Machine-learning estimates, not calculations

| Crystal | Space group | System | Method | Remark | Result |
|---|---|---|---|---|---|
| HfZrO4 | Pc | nearest-neighbor pair of yttrium replacing a hafnium atom and antimony replacing a zirconium atom, an ordered alloy | estimated HSE06 | - | energy released by the reaction Sb_Zr(-2) + Y_Hf(-1) → Sb_Zr–Y_Hf(-3) -0.16 eV |
| bixbyite In2O3 | - | interstitial N atom immediately neighbouring Si occupying one In site | surrogate HSE06 | - | binding energy (Fermi level at the host's own trapped hole's level) 0.27 eV |
| α-quartz GeO2 | P3121 | single Fe atom replacing Ge and an interstitial Be atom side by side | estimated HSE06 | shallow levels aren't counted | location of ε(0/-1) above the valence band edge 5.31 eV |
| alpha-Al2O3 | R-3c | Ga_Al-Li_i pair | estimated HSE06 | - | pair binding energy (Ga_Al(-2) + Li_i(+1) → Ga_Al–Li_i(-1)) 1.77 eV |
| baddeleyite-type HfO2 | - | interstitial Cu next to interstitial O | ML-predicted HSE06 | - | Fermi-level-dependent binding energy at mid-gap 1.04 eV |
| 2H-WSe2 | - | substitutional Hf on the W site next to B at a site normally held by W | ML-estimated HSE06 | - | binding energy (attraction positive) for B_W(-1) + Hf_W(-1) → B_W–Hf_W(-2) 0.26 eV |
| zinc-blende GaP | - | complex of indium on the gallium site and a gallium vacancy | ML-estimated HSE06 | - | binding energy (positive if they attract) (between neutral defects) 0.15 eV |
| 2H-MoS2 | P63/mmc | P on the Mo sublattice and Te on the S sublattice side by side | ML-predicted HSE06 | shallow levels aren't counted | 0/-1 level relative to the VBM 0.29 eV |
| orthorhombic Si2N2O | - | complex of a single Ca atom replacing Si and substitutional P on the Si site at nearest-neighbour separation | ML-HSE06 | shallow levels aren't counted | ε(-1/-3) − E_V 5.86 eV |
| Si | Fd-3m | Sb_Si–V_Si pair [0], diamond-cubic | estimated HSE06 | - | rate-limiting migration barrier 1.3 eV |
| wurtzite GaN | P63mc | Te_N substitutional defect paired with Ga at an interstitial site at nearest-neighbour distance | surrogate HSE06 | - | reaction energy gain for Te_N(+1) + Ga_i(+1) + 2 e⁻ → Te_N–Ga_i(0) 0.09 eV |
| InGaZnO4 | P2/m | Li_Zn-Mn_i complex, an ordered alloy | estimated HSE06 | shallow levels aren't counted | +1/0 transition level relative to the CBM (downward) 0.25 eV |